ML-r2SCAN+U and HSE06 predicts that Ca2YNb2NiO9 in C2/c has a refractive index (RI) of 2.2.
ML-HSE gives RbZnS3 in P2_1/c a refractive index (RI) of 2.0.
ML-r2SCAN and HSE06 predicts that MgAl3CuP2O12 in R3 has a refractive index (RI) of 1.7.
ML-HSE predicts that LuTaO4 in I41/a has a refractive index (RI) of 2.0.